These calculated values have been blurred a little, so none is exact

According to approximate HSE06, hafnium-site indium adjacent to hafnium-site scandium in monoclinic HfO2 (remark: the host may rearrange around In_Hf–Sc_Hf(+1)) has a (0/+1) charge transition level above the VBM of 0.43 eV.